Compound & Symmetry & Case & Theory & Energy cost of swapping two nearby atoms [eV] \\
\hline
GaLaO₃ & P6₃cm, #185 & La–Ga antisite pair, charge: 0 & ML-r2SCAN & 2.26 \\
diiron boride & Pnma, #62 & B–Fe antisite pair, charge: 0 & ML-r2SCAN & 3.26 \\
GaN & F-43m & Ga and N on each other's sites, charge: 0 & ML-r2SCAN & 14.09 \\
LuCu₄In & F-43m, #216 & Cu–In antisite pair, charge: 0 & ML-r2SCAN & 1.30 \\
Ti₃Ge & Pm-3m, #221 & Ti–Ge antisite pair, charge: 0 & ML-r2SCAN & 1.67 \\
BiNiAs & P-62m, #189 & Bi–Ni antisite pair, charge: 0 & ML-r2SCAN & 2.32 \\
Ga₃ZnN & Pm-3m, #221 & Ga–Zn antisite pair, charge: 0 & ML-r2SCAN & 0.41 \\
cadmium germanium phosphide & I-42d, #122 & Cd–Ge antisite pair, charge: 0 & ML-r2SCAN+rVV10 & 1.64 \\